compound & symmetry & functional & result \\
\hline
triclinic CoMn$_3$ & P$\bar{1}$, no. 2 & ML-r2SCAN meta-GGA & optical reflectivity R at 450 nm 53.7 % \\
tetragonal InHfSc$_6$ & P4/mmm, no. 123 & ML-r2SCAN meta-GGA & average speed of sound 3.03 km/s \\